| formula | functional | density [g/cm³] |
|---|---|---|
| amorphous Sb82Ti18 oxide | an ML model of a learned potential | 4.38 |
| amorphous Ga17Ge2S23Se58 | an ML model of a learned potential | 3.83 |
| amorphous Ge16Se56Te28 | an ML model of a learned potential | 4.55 |
| amorphous As67Ca33 oxynitride with 15% N | an ML model of a learned potential | 3.89 |
| amorphous Al38Y36As26 oxide | an ML model of a learned potential | 4.10 |
| amorphous As24S9Se67 | an ML model of a learned potential | 4.01 |
| amorphous Ga2O3-TiO2-MgO (22.4 mol% TiO2 and 17.6 mol% MgO, balance Ga2O3) | an ML model of a learned potential | 4.20 |
| amorphous As35Ge22Se27Te16 | an ML model of a learned potential | 4.65 |